a-Sr33S67 was studied in ML-r2SCAN+rVV10 (remark: a learned potential made the glass), where its formation energy equals -1.5 eV per atom.
Within ML-r2SCAN, lanthanum orthoarsenate (LaAsO4) (space group #65) is found to have an estimated band gap of 1.6 eV.
Within ML-HSE06, C on N's site in ZnGaON (space group Pca21) (remark: further charges may be stable) is found to have a (0/−) thermodynamic transition level above the valence band edge of 1.3 eV.
Within ML-r2SCAN+rVV10 with HSE06 band edges, Y2MoO6(100) covered by Na(110) (remark: this method failed a lab check) is found to have an n-type Schottky barrier height of 0.4 eV.
Within ML-r2SCAN+rVV10 with HSE06 band edges, Fm-3m Pt(111) on P-3m1 MgCl2(0001) (remark: this method failed a lab check) is found to have an n-type Schottky barrier height of 3.2 eV.
A (11-20) slab of BeInPSe (space group #160) was studied in ML-r2SCAN, where its valence band maximum below the vacuum level equals 5.6 eV.
C2/m As2Te3(001) on Pm-3m BaSnO3(100), fit 2 was studied in ML-r2SCAN+rVV10 with HSE06 band edges, where its band offset VBM(As2Te3) − VBM(BaSnO3) equals 2.2 eV.
amorphous La44Fe30Zr20Se6 oxide was studied in ML-r2SCAN+rVV10 (remark: a learned potential made the glass), where its Young's modulus equals 88 GPa.
Within ML-r2SCAN, RbKNa2S2 (space group P4mm) is found to have an electron effective mass of 0.3 m₀.
Within ML-r2SCAN, a film of crystalline RuTc on amorphous ZrO2, with 7 interfacial O atoms per nm² (remark: a learned potential made the glass) is found to have an unrelaxed work of separation of 2.0 J/m².
A neutral O vacancy in In2CrPuO8 (space group I41/amd) (O-rich) was studied in ML-r2SCAN, where its formation enthalpy equals 2.4 eV.
Neutral V_Sb in SrCuSb (space group #194) (Sb-rich conditions) was studied in ML-r2SCAN+rVV10, where its formation enthalpy equals 4.2 eV.